Rough figures, taken from calculations and perturbed at random.

The short answer is that the approximate r²SCAN (Ansatz, relaxing) segregation energy per defect for the Co Σ7(123) GB with S and P interstitials at sites 1 and 2 respectively is -1.5 eV.
The short answer is that the approximate hybrid DFT (HSE06) metastable transition level below conduction band (+2/+1) for the (Vac<sub>Sr</sub>–F<sub>O</sub>) defect complex in tetragonal strontium titanate (I4/mcm) (remark: sensitive to the host's soft mode; the perfect host can distort, which the reference lacks; the host may rearrange around F_O–v_Sr(+2); a lower state of F_O–v_Sr(+2) may be missing) is 2.93 eV.
The work of separation that approximate r²SCAN+rVV10 assigns to Fm-3m SrO(100) on Fm-3m HfO2(111) is 0.5 J/m².
Question: For B on Ga's site next to a vacancy of As in zinc-blende GaAs (F-43m) (remark: B_Ga–v_As can rearrange into a lower defect), what is the transition level above valence band (+3/+1) in approximate hybrid DFT (HSE06)? Answer: about 0.26 eV.
Turning to Pt migration by the interstitial mechanism in GeO2 (P3121, α-quartz, charge +2), the approximate DFT (r2SCAN) migration barrier (along [0 0 1]) amounts to about 0.56 eV.
What does approximate hybrid DFT (HSE06) give for the metastable transition level below conduction band (+1/0) of C on N's site next to a vacancy of Al in wurtzite AlN (P63mc) (remark: C_N–v_Al(0) can rearrange into a lower defect; C_N–v_Al can rearrange into a lower defect)? about 3.72 eV.
Approximate hybrid DFT (HSE06) | interstitial Be (Be<sub>i</sub>) diffusion in hexagonal GaN (gallium nitride) (P6<sub>3</sub>mc, wurtzite, +2 charge state) | migration barrier (within the (0 0 1) plane) | about 1.6 eV
Turning to migration of the Ta<sub>Al</sub>–Vac<sub>Al</sub> pair in cubic Al (aluminum) (Fm-3m, fcc), the approximate DFT (r2SCAN) vacancy formation energy amounts to about 0.65 eV.
If approximate DFT (r2SCAN) is used for Sb_Si at the GaP/Si(001) heterointerface (1.69×10¹⁴ per cm²), the resulting segregation energy (from the interior of Si) is about 0.07 eV.
For Sn substituting for Si in plane 5 (site 1, 4 Si neighbors) at the a-Mo<sub>0.33</sub>Si<sub>0.67</sub>/Si interface, sample 2, the shift of the electron barrier at the approximate HSE06 + SOC level of theory is -0.11 eV.
The approximate hybrid DFT (HSE06) prediction for the transition level above valence band (+4/+3) of the (N<sub>i</sub>–Ta<sub>Hf</sub>) defect complex in monoclinic hafnium oxide (P2<sub>1</sub>/c) (remark: Ta_Hf–N_i can rearrange into a lower defect) is 1.45 eV.
Property: free energy of segregation to grain boundaries; system: Sb-doped Cu at 600 K; approximate DFT (r2SCAN) value: -0.64 eV.
Approximate r²SCAN+rVV10 | HfMo<sub>2</sub> (100) (Fd-3m) deposited on LaPb<sub>3</sub> (100) (Pm-3m) | work of separation | about 2.64 J/m²
The hole barrier from the lower sheet into the upper for In2Se3-oct on GaSe (remark: this method failed a lab check: barrier for holes), according to approximate r²SCAN+rVV10 with HSE06 band edges, is about 0.9 eV.
For reference, the approximate hybrid DFT (HSE06) binding energy (positive if they attract) (Fermi level at the conduction band's bottom) for the (Vac<sub>Si</sub>–P<sub>Si</sub>) defect complex in β-silicon nitride (P6<sub>3</sub>/m) (remark: P_Si–v_Si(-5) may not be converged; P_Si–v_Si can rearrange into a lower defect; some electrons of P_Si(-3) may be the host's own; v_Si(-4) may not be converged; v_Si can rearrange into a lower defect) is -2.59 eV.
Approximate hybrid DFT (HSE06) predicts the energy relative to the main interface site (as an interstitial, in the interior of In0.25Ga0.75N) for H_i at the In<sub>0.25</sub>Ga<sub>0.75</sub>N/GaN(0001) heterointerface (2.85×10¹⁴ per cm²) to be about 0.00 eV.
Within approximate hybrid DFT (HSE06), the segregation energy (from the interior of Si0.75Ge0.25) for the sodium interstitial defect at the interface formed by Si<sub>0.75</sub>Ge<sub>0.25</sub> on the (001) face of silicon (1.69×10¹⁴ per cm²) (remark: the alloy is an ordered stand-in) comes to about 0.01 eV.
